Predictions of a model fitted to DFT for known or invented materials (not calculations).

When Cmcm ZrSi2(010) on I-42d SiO2(001) is calculated with ML-r2SCAN+rVV10 with HSE06 band edges (remark: this method failed a lab check), the n-SBH is 2.94 eV.
We ran ML-r2SCAN+rVV10 with HSE06 band edges on rhombohedral cesium germanium iodide (11-20) contacted by hexagonal magnesium (0001) (remark: this method failed a lab check) and found that its n-SBH is 0.35 eV.
When Fm-3m Rh(111) on C2/m Ga2O3(100) is calculated with ML-r2SCAN+rVV10 with HSE06 band edges (remark: this method failed a lab check), the n-SBH is 0.60 eV.
We ran ML-r2SCAN+rVV10 with HSE06 band edges on silica (101) (I-42d) contacted by cubic SrTl (100) (remark: this method failed a lab check) and found that its n-SBH is 1.79 eV.
We ran ML-r2SCAN+rVV10 with HSE06 band edges on trigonal Hf2N2S (0001) contacted by cubic niobium (110) (remark: this method failed a lab check) and found that its n-SBH is -0.10 eV.
We ran ML-r2SCAN+rVV10 with HSE06 band edges on monoclinic magnesium metagermanate (110) contacted by orthorhombic Y3Ge5 (010) (remark: this method failed a lab check) and found that its n-SBH is 0.35 eV.
We ran ML-r2SCAN+rVV10 with HSE06 band edges on cubic calcium oxide (100) contacted by cubic aluminum (110) (remark: this method failed a lab check) and found that its n-SBH is 1.29 eV.
When orthorhombic TcP3 (100) contacted by orthorhombic yttrium monosilicide (001) is calculated with ML-r2SCAN+rVV10 with HSE06 band edges (remark: this method failed a lab check), the n-SBH is 0.25 eV.
When tetragonal tin dioxide (100) contacted by cubic LaPt2 (111) is calculated with ML-r2SCAN+rVV10 with HSE06 band edges (remark: this method failed a lab check), the n-SBH is -0.55 eV.
We ran ML-r2SCAN+rVV10 with HSE06 band edges on tetragonal XeIF7 (001) contacted by orthorhombic nickel germanide (001) (remark: this method failed a lab check) and found that its n-SBH is 1.26 eV.
We ran ML-r2SCAN+rVV10 with HSE06 band edges on tetragonal zinc antimonate (100) contacted by cubic niobium (100), fit 2 (remark: this method failed a lab check) and found that its n-SBH is -0.61 eV.
We ran ML-r2SCAN+rVV10 with HSE06 band edges on tetragonal Na4OI2 (001) contacted by cubic NbRh3 (110) (remark: this method failed a lab check) and found that its n-SBH is 1.19 eV.
We ran ML-r2SCAN+rVV10 with HSE06 band edges on hexagonal beryllium oxide (10-10) contacted by cubic molybdenum (110) (remark: this method failed a lab check) and found that its n-SBH is 4.94 eV.
We ran ML-r2SCAN+rVV10 with HSE06 band edges on trigonal BaMg2Sb2 (0001) contacted by hexagonal Nb4AlC3 (0001) (remark: this method failed a lab check) and found that its n-SBH is 0.05 eV.
When orthorhombic Sr3P4 (010) contacted by cubic tantalum (100) is calculated with ML-r2SCAN+rVV10 with HSE06 band edges (remark: this method failed a lab check), the n-SBH is 0.46 eV.
We ran ML-r2SCAN+rVV10 with HSE06 band edges on P6322 Ni3N(0001) on P-1 CaGe2O5(10-1) (remark: this method failed a lab check) and found that its n-SBH is 1.40 eV.